formula	space group	system	method	remark	result
LiLa3Co2O8 (lithium lanthanum cobalt oxide)	Cm	-	ML-r²SCAN+U	-	effective hole mass 2.04 m_0
Co dissolved in Pd at 600 K	-	-	ML-r2SCAN meta-GGA	-	grain-boundary segregation free energy ΔG_seg -0.17 eV
Te7H5BrN2O	P21/c	-	ML-r²SCAN+rVV10	-	electron effective mass 0.74 m_0
Mg2SnO4 (magnesium tin oxide)	P4122	(210) surface plane, from the bulk band edges	ML-HSE06 hybrid DFT	-	IP 7.57 eV
Si0.44Y0.33Ta0.23O1.95 glass	-	-	ML-r2SCAN meta-GGA	a learned potential made the glass	estimated energy gap including band tails 4.11 eV
Mg3Al6SiP4Te8 (103)	I-4	-	ML-r2SCAN meta-GGA	-	surface energy σ 0.60 J/m²
Zn2(Ti2O5)(TiO3)	P-3	Vac_{O}	ML-r²SCAN with HSE06 band edges	further charges may be stable	charge-state transition level (+/0) referenced to the VBM 3.55 eV
Sc2GeC	P63/mmc	-	ML-r2SCAN meta-GGA	-	average linear thermal expansion coefficient at 300 K 10.0 ×10⁻⁶ K⁻¹
intermetallic Ga2Zn3 (0001)	R-3m	-	ML-r2SCAN meta-GGA	-	surface energy σ 0.46 J/m²
single-layer Bi2Se3 supported on HfSiS	-	-	ML-r²SCAN+rVV10 with HSE06 band edges	this method failed a lab check	electron Schottky barrier -0.56 eV
Ce6Sn3O2 (cerium tin oxide)	I4/mmm	-	ML-PBEsol+SOC	-	bulk resistivity at room temperature 98 micro-ohm cm
Os3Ga/SiO2	-	-	ML-r2SCAN meta-GGA	a learned potential made the glass	work per unit area to separate the interface without relaxation 0.40 J/m²